Machine-learning estimates, not calculations

Q: What does ML-predicted DFT-HSE06 give for the O_Si–Ag_Si complex in Si?
A: The pairing energy for neutral pair from neutral constituents (positive = bound) is 2.5 eV.

Q: What does surrogate DFT-HSE06 give for the Re_Hf–Mg_Hf complex in monoclinic HfO2 (space group P2_1/c, no. 14)?
A: The pairing energy for neutral pair from neutral constituents (positive = bound) is 4.77 eV.

Q: What does surrogate DFT-HSE06 give for the Mn_i–Ag_Si complex in ZrSiO4 (space group I4_1/amd, no. 141)?
A: The pairing energy for Ag_Si^{-1} + Mn_i^{+3} → (Ag_Si–Mn_i)^{+2} (positive = bound) is 2.98 eV.

Task: estimate the estimated DFT-HSE06 result for the W_Zr–N_O complex in monoclinic ZrO2.
Answer: pairing energy for neutral pair from neutral constituents (positive = bound) 2.73 eV

Q: What does ML-predicted DFT-HSE06 give for the Zr_Zn–W_In complex in InGaZnO4 (space group P2/m, no. 10) (ordered alloy)?
A: The pairing energy for W_In^{+2} + Zr_Zn^{+2} → (W_In–Zr_Zn)^{+4} (positive = bound) is -0.93 eV.

Task: estimate the surrogate DFT-HSE06 result for the C_i–Se_O complex in theta-Al2O3.
Answer: pairing energy for neutral pair from neutral constituents (positive = bound) 0.38 eV

Q: What does ML-DFT-HSE06 give for the O_i–O_Zr complex in ordered Hf0.5Zr0.5O2 (space group Pc, no. 7) (ordered alloy)?
A: The pairing energy for O_Zr^{-2} + O_i^{-2} → (O_Zr–O_i)^{-4} (positive = bound) is 0.94 eV.

Task: estimate the surrogate DFT-HSE06 result for the Cu_i–Sn_Ga complex in GaN.
Answer: pairing energy for neutral pair from neutral constituents (positive = bound) 0.93 eV

Task: estimate the estimated DFT-HSE06 result for the Na_Mg–In_Mg complex in MgO.
Answer: pairing energy for neutral pair from neutral constituents (positive = bound) 6.2 eV

Task: estimate the ML-predicted DFT-HSE06 result for Cl on Si's site next to Si on C's site in 4H-SiC (space group P63mc).
Answer: pairing energy for Cl_Si^{+1} + Si_C^{0} → (Cl_Si–Si_C)^{+1} (positive = bound) 1.83 eV

Q: What does ML-estimated DFT-HSE06 give for F on O's site next to Sb on Si's site in α-quartz SiO2 (space group P3221)?
A: The pairing energy for F_O^{+1} + Sb_Si^{+1} → (F_O–Sb_Si)^{+2} (positive = bound) is -0.81 eV.

Task: estimate the estimated DFT-HSE06 result for the Be_i–Ti_B complex in c-BN.
Answer: pairing energy for EF = Ev + Eg/2 (positive = bound) 0.27 eV

Task: estimate the ML-DFT-HSE06 result for the Fe_i–Cd_Y complex in cubic Y2O3 (space group Ia-3, no. 206).
Answer: pairing energy for Cd_Y^{-1} + Fe_i^{+3} → (Cd_Y–Fe_i)^{+2} (positive = bound) 1.69 eV

Q: What does estimated DFT-HSE06 give for the N_i–Si_Zn complex in ZnO?
A: The pairing energy for Si_Zn^{+2} + N_i^{0} → (Si_Zn–N_i)^{+2} (positive = bound) is 0.38 eV.

Q: What does ML-estimated DFT-HSE06 give for the V_N–V_N complex in AlN?
A: The pairing energy for V_N^{-1} + V_N^{-1} → (V_N–V_N)^{-2} (positive = bound) is 0.97 eV.

Task: estimate the ML-estimated DFT-HSE06 result for the V_Ga–Ca_Ga complex in beta-Ga2O3.
Answer: pairing energy for Ca_Ga^{0} + V_Ga^{+1} → (Ca_Ga–V_Ga)^{+1} (positive = bound) 1.48 eV